Estimated by a model fitted to DFT

InGaZnO4 (P2/m), Te on O's site next to Y on In's site, an ordered alloy; ML-estimated HSE06 (remark: shallow levels aren't counted); +4/+2 level relative to the VBM: 0.44 eV
wurtzite GaN, 1NN complex of the P-on-N substitution with the W_Ga substitutional defect; ML-predicted HSE06 (remark: shallow levels aren't counted); position of the +2/+1 level above the VBM: 1.8 eV